Machine-learning estimates, not calculations

1. Pd(110) [Fm-3m]/RuB2(110) [Pmmn] stack: ML-r2SCAN+rVV10 W_sep 4.1 J m-2
2. I4/mmm Sr2TiO4(110) on P4/nmm CaHCl(001): ML-r2SCAN+rVV10 W_sep 0.35 J m-2
3. R-3m RbTmS2(10-14) on R-3m Bi2Te3(0001): ML-r2SCAN+rVV10 W_sep 0.33 J m-2
4. Pb(111)–ZnWO4(010) (wolframite structure) interface: ML-r2SCAN+rVV10 (remark: this method failed a lab check: a work of adhesion's change between two substrates) W_sep 0.47 J m-2
5. CuSe2(001) [Pnnm]/CoSn(20-21) [P6/mmm] stack: ML-r2SCAN+rVV10 W_sep 2.03 J m-2
6. ZnAl2Te4(100) [I-4]/KGa3(112) [I-4m2] stack: ML-r2SCAN+rVV10 W_sep 0.82 J m-2
7. Bi2MgO6(110) [P4_2/mnm]/KMgF3(110) [Pm-3m] stack: ML-r2SCAN+rVV10 W_sep 1.06 J m-2
8. CoPt(001) [P4/mmm]/InTe(111) [Fm-3m] stack: ML-r2SCAN+rVV10 W_sep 2.5 J m-2
9. R-3m SmSI(0001) on I4/mmm Na2HgO2(001): ML-r2SCAN+rVV10 W_sep 0.23 J m-2
10. Ni2In3(10-10) [P-3m1]/PdGe(111) [Pnma] stack: ML-r2SCAN+rVV10 W_sep 2.35 J m-2
11. Zr(0001)–SrO(001) (rock salt structure) interface: ML-r2SCAN+rVV10 (remark: this method failed a lab check: a work of adhesion's change between two substrates) W_sep 1.43 J m-2
12. TaSi2(0001) [P6_422]/SiO2(101) [P4_12_12] stack: ML-r2SCAN+rVV10 (remark: this method failed a lab check: work of separation) W_sep 2.48 J m-2
13. Pnma MoGe2(101) on Pnma Pt2Ge3(100): ML-r2SCAN+rVV10 W_sep 2.64 J m-2
14. Co(100) [Fm-3m]/YCu5(10-10) [P6/mmm] stack: ML-r2SCAN+rVV10 W_sep 3.35 J m-2
15. LuIr2(100) [Fd-3m]/Sc4C3(100) [I-43d] stack: ML-r2SCAN+rVV10 (remark: this method failed a lab check: work of separation) W_sep 3.56 J m-2
16. Ge2ON2(110) [Cmc2_1]/ZnGa2S4(100) [I-4] stack: ML-r2SCAN+rVV10 W_sep 0.57 J m-2
17. TaSb2(10-1) [C2/m]/LaMg3(111) [Fm-3m] stack: ML-r2SCAN+rVV10 W_sep 2.2 J m-2
18. P63mc MoN(10-10) on Pm-3m CsPbCl3(100): ML-r2SCAN+rVV10 (remark: this method failed a lab check: work of separation) W_sep 1.06 J m-2
19. P6/mmm LaGa2(10-11) on I41/amd WB(001): ML-r2SCAN+rVV10 W_sep 2.57 J m-2
20. SrGa4O7(100) [C2/c]/HfSiO4(110) [I4_1/amd] stack: ML-r2SCAN+rVV10 W_sep 1.35 J m-2
21. Yb(111) [Fm-3m]/GeSb2Te4(0001) [R-3m] stack: ML-r2SCAN+rVV10 (remark: this method failed a lab check: work of separation) W_sep 1.39 J m-2
22. BaSnO3(100) [Pm-3m]/PdP2O6(010) [Pmna] stack: ML-r2SCAN+rVV10 W_sep 0.76 J m-2
23. Hf2N2S(0001) [P-3m1]/CaZn2As2(0001) [P-3m1] stack: ML-r2SCAN+rVV10 W_sep 0.74 J m-2
24. Ta(110)–MgB2(10−11) (aluminium diboride structure) interface: ML-r2SCAN+rVV10 (remark: this method has passed no lab check, and failed one on pairs that react) W_sep 4.11 J m-2
25. SrSn(001) [Cmcm]/Zr(10-11) [P6_3/mmc] stack: ML-r2SCAN+rVV10 W_sep 1.92 J m-2
26. Bi2MgO6(100) [P4_2/mnm]/Ba2ZrS4(001) [I4/mmm] stack: ML-r2SCAN+rVV10 W_sep 1.73 J m-2
27. HoRh(111) [Pm-3m]/TiRu(111) [Pm-3m] stack: ML-r2SCAN+rVV10 W_sep 4.05 J m-2
28. WS2(0001) [P6_3/mmc]/ZnSnP2(101) [I-42d] stack: ML-r2SCAN+rVV10 W_sep 0.25 J m-2
29. PtIn2(111) [Fm-3m]/ZnTe(111)B [F-43m] stack: ML-r2SCAN+rVV10 (remark: this method failed a lab check: work of separation) W_sep 0.98 J m-2
30. CoAl(110) [Pm-3m]/ZnGeAs2(110) [I-42d] stack: ML-r2SCAN+rVV10 (remark: this method failed a lab check: work of separation) W_sep 2.05 J m-2
31. P63/mmc Cr2AlC(10-10) on C2/m Ni3Sn4(001): ML-r2SCAN+rVV10 W_sep 1.78 J m-2
32. Ibam V6Si5(110) on Pm-3m FeNi3(110): ML-r2SCAN+rVV10 W_sep 4.47 J m-2